Within ML-r2SCAN, tetragonal BaCr8In4 in I4/m, #87 is found to have a largest sphere-integrated spin magnetic moment of 3.29 Bohr magnetons. Within ML-r2SCAN+rVV10, orthorhombic MnCoMo2Se6 in Imm2, #44 is found to have a cohesive energy of the solid of 4.27 eV per atom.